formula	space group	system	functional	remark	result
O<sub>5</sub>PtZn<sub>3</sub>	#12	-	ML-DFT (r2SCAN)	-	hole mass 1.9 m₀
Sr8Mg7NiO16	P4/mmm	O migration by the interstitial mechanism, charge: -2, path: the easiest	ML-r²SCAN on a learned potential's paths	-	E<sub>m</sub> 1.2 eV
Be<sub>3</sub>O<sub>7</sub>Sn<sub>2</sub>	#63	oxygen vacancy hopping, ion charge: -2, path: the easiest	ML-HSE06 on a learned potential's paths	-	E<sub>m</sub> 1.2 eV
Al<sub>2</sub>As<sub>3</sub>In	#115	In<sub>i</sub> migration, ion charge: 2, path: the easiest	ML-HSE06 on a learned potential's paths	-	E<sub>m</sub> 0.8 eV
Br in Cu at 550 K	-	-	ML-DFT (r2SCAN)	-	Gibbs free energy of grain boundary segregation -1.1 eV
amorphous B-H-N (39 at.% H and 4 at.% N, balance B, density 1.968 g/cm³)	-	-	ML-r²SCAN+rVV10	a learned potential made the glass	Young's modulus 201 GPa
SbH<sub>4</sub>B<sub>5</sub>O<sub>6</sub>(OH)<sub>4</sub>·2H<sub>2</sub>O	#41	-	ML-r²SCAN+rVV10	-	hole mass 8 m₀
AlBMgO<sub>4</sub>	#2	antisite aluminum on the magnesium sublattice	ML-DD-RSH-CAM	further charges may be stable	(0/1+) charge transition level above the VBM 8.0 eV
Sn<sub>2</sub>Ti	#70	-	ML-DFT (r2SCAN)	-	average linear thermal expansion coefficient at 300 K 14 ppm/K
Be(0001) on TiSi2(111) (C54 structure)	-	-	ML-r²SCAN+rVV10	this method failed a lab check	interface separation energy 2.2 J/m2
Au<sub>4</sub>In<sub>7</sub>Mg<sub>4</sub>Sr<sub>3</sub>	#63	-	ML-DFT (r2SCAN)	-	estimated band-gap energy 0.0 eV
GaP/In<sub>0.5625</sub>Al<sub>0.4375</sub>As heterojunction, strained to GaSb (001)	-	-	ML-HSE06 with spin–orbit coupling	this method failed a lab check	valence band step from In<sub>0.5625</sub>Al<sub>0.4375</sub>As to GaP 0.3 eV
In<sub>0.1875</sub>Al<sub>0.8125</sub>As/In<sub>0.1875</sub>Ga<sub>0.8125</sub>As<sub>0.75</sub>P<sub>0.25</sub> heterojunction, strained to InAs<sub>0.9375</sub>P<sub>0.0625</sub> (001)	-	-	ML-HSE06 with spin–orbit coupling	this method failed a lab check	valence band step from In<sub>0.1875</sub>Ga<sub>0.8125</sub>As<sub>0.75</sub>P<sub>0.25</sub> to In<sub>0.1875</sub>Al<sub>0.8125</sub>As -0.4 eV
BiLiNb	#129	-	ML-r²SCAN+rVV10	-	G 24 GPa
AlAsSZn	#160	carbon substituting for arsenic, in the growth regime where the defect forms most readily	ML-r²SCAN with HSE06 band edges	further charges may be stable	defect formation enthalpy with the Fermi energy at midgap 1.1 eV
Pb<sub>9</sub>Pd<sub>2</sub>Y<sub>3</sub>	#71	-	ML-r²SCAN, quasi-harmonic to first order	-	mean linear thermal expansion coefficient at 300 K from r2SCAN 19 ppm/K
RuTe2	Pnnm	At on Te's site	ML-r²SCAN with HSE06 band edges	further charges may be stable	(0/1+) charge transition level above the VBM 0.6 eV
IrLa<sub>5</sub>Sn<sub>2</sub>	#55	-	ML-DFT (r2SCAN)	-	G 23 GPa
Ba3Mg2BeGe3Te12	P-1	-	ML-DFT (r2SCAN)	-	high-frequency dielectric constant ε<sub>∞</sub> (r2SCAN) 7.9
cubic LaRu<sub>2</sub>(111) contact on cubic Na<sub>2</sub>Se(111)	-	-	ML-r²SCAN+rVV10 with HSE06 band edges	this method failed a lab check	n-type Schottky barrier 0.1 eV
O<sub>10</sub>TiV<sub>2</sub>W	#4	one vanadium and one titanium atom with their lattice sites swapped, charge: 0	ML-DFT (r2SCAN)	-	close anti-site pair energy 1.2 eV
Ta(110)/rutile-type GeO<sub>2</sub>(101)	-	-	ML-r²SCAN+rVV10	this method failed a lab check	interface separation energy 4.2 J/m2
Ge<sub>3</sub>PS<sub>4</sub>Y<sub>8</sub> (0001)	#166	-	ML-DFT (PBEsol)	-	work function 3.9 eV
cubic CoSi<sub>2</sub>(111) contact on orthorhombic Ca<sub>2</sub>SiO<sub>4</sub>(010)	-	-	ML-r²SCAN+rVV10 with HSE06 band edges	this method failed a lab check	n-type Schottky barrier 2.0 eV
K<sub>2</sub>O<sub>9</sub>Si<sub>3</sub>Ti	#146	barium substituting for potassium, in the growth regime where the defect forms most readily	ML-r²SCAN with HSE06 band edges	further charges may be stable	defect formation enthalpy with the Fermi energy at midgap -1.0 eV
crystalline Ti3HfN4 on amorphous Al2O3	-	-	ML-DFT (r2SCAN)	a learned potential made the glass	unrelaxed W<sub>sep</sub> 1.4 J/m2
Mo2N on Si(001)	-	-	ML-r²SCAN with HSE06 band edges	this method failed a lab check	n-type Schottky barrier 0.6 eV
interface between Mo<sub>3</sub>Ge and Ga<sub>2</sub>AsP(001)	-	-	ML-DFT (r2SCAN)	-	interface energy 1.3 J/m2
CuMn<sub>3</sub>	#223	-	ML-DFT (r2SCAN)	-	estimated band-gap energy 0.0 eV
interface between VIr<sub>3</sub> and SiGe(001)	-	-	ML-DFT (r2SCAN)	-	interface energy 0.2 J/m2
β-PbF<sub>2</sub>(111)/tetragonal AgGaS<sub>2</sub>(101)	-	-	ML-r²SCAN+rVV10 with HSE06 band edges	-	valence band step from AgGaS<sub>2</sub> to PbF<sub>2</sub> -2.0 eV
amorphous Al<sub>0.43</sub>B<sub>0.41</sub>Ta<sub>0.16</sub>O<sub>1.66</sub>	-	-	ML-r²SCAN+rVV10	a learned potential made the glass	Young's modulus 85 GPa